1. BaBO3 (Pnma), carbon atom occupying a boron lattice site (C(B)): ML-HSE06 (remark: further charges may be stable) (0/+) defect level above the top of the valence band 2.3 eV
2. Sb2N2BrCl (P4mm): ML-r2SCAN+rVV10 electron band mass 0.3 m_e